Values estimated by a neural network for materials that may not exist

[ML-r2SCAN+rVV10] LaSnO (P4/nmm), (101) surface: electron work function = 3.27 eV
[ML-r2SCAN+rVV10] AgMg(110)/C-terminated molybdenum monocarbide (0001) interface (remark: this method failed a lab check): work of separation (WoS) = 3.76 J/m²